Machine-learning estimates, not calculations

m-HfO2, Ta dopant on a Hf site paired with a Cu interstitial; ML-HSE06; E_b (positive means attraction) for (Ta_{Hf}-Cu_{i})^- from Ta_{Hf}^0 + Cu_{i}^-: 0.52 eV
zircon-type HfSiO4, Zn dopant on a Si site paired with a vacancy on the Si sublattice; ML-estimated HSE06 (remark: shallow levels aren't counted); transition level ε(6-/3-) measured from the VBM: 3.67 eV
beta-Ga2O3 [C2/m], F on O's site next to interstitial Ga; ML-HSE06; E_b (positive means attraction) for (F_{O}-Ga_{i})^2+ from F_{O}^+ + Ga_{i}^+: -0.11 eV
cubic Y2O3 [No. 206], Cl dopant on an O site paired with a Hf dopant on an Y site; ML-predicted HSE06; E_b (positive means attraction) for neutral defects: 0.74 eV
GaSb, N dopant on a Sb site paired with a vacancy on the Sb sublattice; ML-HSE06 (remark: shallow levels aren't counted); transition level ε(-/+) measured from the VBM: 0.36 eV
GaAs, Li dopant on a Ga site paired with a N interstitial; ML-HSE06; E_b (positive means attraction) for (Li_{Ga}-N_{i})^+ from Li_{Ga}^0 + N_{i}^+: 1.28 eV
4H-SiC, N_{i} diffusion, q = +3; ML-estimated r2SCAN; migration barrier: 1.6 eV
rutile SnO2, Cr_{i} diffusion, q = +2; ML-estimated r2SCAN; migration barrier: 0.78 eV
alpha-Al2O3 [R-3c], Fe on Al's site next to Li on Al's site; surrogate HSE06 (remark: shallow levels aren't counted); transition level ε(3-/2-) measured from the VBM: 5.35 eV
monoclinic ZrO2 [No. 14], C dopant on an O site paired with a Na dopant on a Zr site; surrogate HSE06; E_b (positive means attraction) for (C_{O}-Na_{Zr})^5- from C_{O}^2- + Na_{Zr}^3-: -1.84 eV
alpha-quartz SiO2 [P3221], C on O's site next to P on O's site; ML-HSE06 (remark: shallow levels aren't counted); transition level ε(0/+) measured from the VBM: 3.53 eV
α-quartz GeO2, La dopant on a Ge site paired with a H interstitial; estimated HSE06 (remark: shallow levels aren't counted); transition level ε(0/+) measured from the VBM: 1.29 eV
GaN, Hf dopant on a Ga site paired with a vacancy on the N sublattice; estimated HSE06 (remark: shallow levels aren't counted); transition level ε(0/+) measured from the VBM: 2.41 eV
zinc blende Si0.5Ge0.5, Re dopant on a Ge site paired with a N interstitial, chemically ordered alloy; estimated HSE06; E_b (positive means attraction) for (Re_{Ge}-N_{i})^2+ from Re_{Ge}^2+ + N_{i}^0: 1.35 eV
rhombohedral YOF, Pt_{i} diffusion, q = 0; ML-estimated r2SCAN; migration barrier: 1.49 eV
cubic Sc2O3 [Ia-3], F on O's site next to In on Sc's site; ML-estimated HSE06; E_b (positive means attraction) for neutral defects: 0.44 eV
cubic BN, Fe dopant on a B site paired with a Hf dopant on a B site; ML-estimated HSE06; E_b (positive means attraction) for (Fe_{B}-Hf_{B})^+ from Fe_{B}^0 + Hf_{B}^+: 0.39 eV
diamond cubic Si [Fd-3m], interstitial Cu next to interstitial Ni; estimated HSE06; E_b (positive means attraction) for (Cu_{i}-Ni_{i})^0 from Cu_{i}^0 + Ni_{i}^0: 0.18 eV
InGaZnO4 [No. 10], Hf dopant on a Ga site paired with a La dopant on a Ga site, chemically ordered alloy; ML-predicted HSE06; E_b (positive means attraction) for (Hf_{Ga}-La_{Ga})^2+ from Hf_{Ga}^+ + La_{Ga}^+: -0.01 eV
AlN, K dopant on an Al site paired with a W dopant on an Al site; ML-HSE06; E_b (positive means attraction) for (K_{Al}-W_{Al})^- from K_{Al}^2- + W_{Al}^+: 1.31 eV
ZnSe, Al dopant on a Zn site paired with a vacancy on the Se sublattice; ML-HSE06; E_b (positive means attraction) for (Al_{Zn}-V_{Se})^+ from Al_{Zn}^+ + V_{Se}^0: 0.03 eV
antiferrodistortive SrTiO3, Cd dopant on a Sr site paired with a F interstitial; ML-predicted HSE06; E_b (positive means attraction) for (Cd_{Sr}-F_{i})^+ from Cd_{Sr}^0 + F_{i}^+: 0.16 eV
La2O3 [P-3m1], Pd migration by the interstitial mechanism, hexagonal, charge 0; ML-predicted HSE06; migration barrier: 0.69 eV
Ge, substitutional O atom paired with a Cl interstitial; ML-estimated HSE06 (remark: shallow levels aren't counted); transition level ε(-/0) measured down from the CBM: 0.31 eV